# Surrogate-model predictions for real and hypothetical materials

When a neutral Cu vacancy defect in CuMnPd2 (P4/mmm) (Cu-rich) is calculated with ML-DFT (r2SCAN), the formation energy is 1.27 eV.

We ran an ML model of the study of a defect (r2SCAN, against HSE06's band edges) on Ge replacing O in Ba3O9Te2 (P6_3/mmc) (remark: further charges may be stable) and found that its defect formation energy at mid-gap under the most favorable growth conditions is 5.15 eV.